{"compound": "intermetallic La2Pt2Al", "space_group": "#15", "method": "ML-DFT-r2SCAN", "reflectance (633 nm) [%]": 60.1}
{"compound": "CaYIn2", "space_group": "Cmcm", "method": "ML-DFT-r2SCAN", "reflectance (633 nm) [%]": 55.4}